Machine-learning estimates, not calculations

We ran ML-predicted r2SCAN+rVV10 on tetragonal CuAl2(101)/orthorhombic BeSiN2(010) (remark: this method failed a lab check: work of separation) and found that its interface separation energy is 2.17 J/m2. We ran ML-predicted r2SCAN+rVV10 on chalcopyrite AgGaTe2(110)/hexagonal BN(0001) and found that its interface separation energy is 0.24 J/m2. We ran ML-predicted r2SCAN+rVV10 on cubic ScPt3(111)/hexagonal Zr(10-11) and found that its interface separation energy is 4.37 J/m2. We ran ML-predicted r2SCAN+rVV10 on cubic BaNbO3(110)/orthorhombic Ag3Sn(100) and found that its interface separation energy is 0.96 J/m2. When I-4 Cu2ZnSnS4(100) on Pm-3m TlCl(100) is calculated with ML-predicted r2SCAN+rVV10, the interface separation energy is 0.24 J/m2. We ran ML-predicted r2SCAN+rVV10 on Rh(001) on N-ended MoN(11−20) (δ-MoN structure) (remark: this method has passed no lab check, and failed one on pairs that react) and found that its work of interfacial separation per unit area is 2.82 J/m2. We ran ML-predicted r2SCAN+rVV10 on cubic NbC(100)/orthorhombic NiSi(001) and found that its interface separation energy is 2.18 J/m2. When P63/mmc Be(0001) on P42/mnm TiO2(110) is calculated with ML-predicted r2SCAN+rVV10 (remark: this method failed a lab check: work of separation), the interface separation energy is 1.28 J/m2. When cubic VN(100)/cubic MgS(100) is calculated with ML-predicted r2SCAN+rVV10 (remark: this method failed a lab check: work of separation), the interface separation energy is 0.54 J/m2. When cubic Ir(111)/cubic Ca(111) is calculated with ML-predicted r2SCAN+rVV10, the interface separation energy is 3.43 J/m2. When Cu(111)/SnO2-terminated BaSnO3(001) (cubic perovskite type) is calculated with ML-predicted r2SCAN+rVV10 (remark: this method failed a lab check: a work of adhesion's change between two substrates), the work of interfacial separation per unit area is 1.54 J/m2. We ran ML-predicted r2SCAN+rVV10 on P4/mmm FePt(101) on Fd-3m LuRh2(111) and found that its interface separation energy is 3.97 J/m2. We ran ML-predicted r2SCAN+rVV10 on chalcopyrite MgGeP2(001)/orthorhombic BiInO3(010) and found that its interface separation energy is 1.7 J/m2. When I4/m Hf5Te4(110) on P-3m1 Ni2In3(0001) is calculated with ML-predicted r2SCAN+rVV10, the interface separation energy is 1.11 J/m2. When γ′-Cu3Al(100)/hexagonal AuSn(10-11) is calculated with ML-predicted r2SCAN+rVV10, the interface separation energy is 2.07 J/m2. When I4/mcm Co2B(101) on Ccce AuSn4(010) is calculated with ML-predicted r2SCAN+rVV10, the interface separation energy is 2.66 J/m2. We ran ML-predicted r2SCAN+rVV10 on rhombohedral NaErS2(0001)/zircon-type HfSiO4(100) and found that its interface separation energy is 0.42 J/m2. When cubic KHgF3(110)/cubic LaAlO3(110) is calculated with ML-predicted r2SCAN+rVV10, the interface separation energy is 1.88 J/m2. When Fm-3m CaS(100) on Pnnm FeP2(101) is calculated with ML-predicted r2SCAN+rVV10, the interface separation energy is 0.86 J/m2. We ran ML-predicted r2SCAN+rVV10 on β-Mo2N(001)/cubic LuRh2(100) and found that its interface separation energy is 3.13 J/m2. When cubic MgPd(100)/kagome CoSn(0001) is calculated with ML-predicted r2SCAN+rVV10, the interface separation energy is 3.04 J/m2. We ran ML-predicted r2SCAN+rVV10 on B2 TiTc(110)/cubic Laves phase NdPt2(110) and found that its interface separation energy is 3.87 J/m2. When Pd(111) on V2C(111) (ζ-Fe2N structure) is calculated with ML-predicted r2SCAN+rVV10 (remark: this method has passed no lab check, and failed one on pairs that react), the work of interfacial separation per unit area is 4.1 J/m2. We ran ML-predicted r2SCAN+rVV10 on Cd(0001)/C(0001) (graphite structure) (remark: this method failed its lab check) and found that its work of interfacial separation per unit area is 0.36 J/m2.